Surrogate-model predictions

With surrogate HSE06, we obtain for the Y_Hf substitutional defect adjacent to K on the Hf sublattice in monoclinic HfO2 an energy released by the reaction K_Hf(-1) + Y_Hf(-1) → K_Hf–Y_Hf(-2) of 0.16 eV.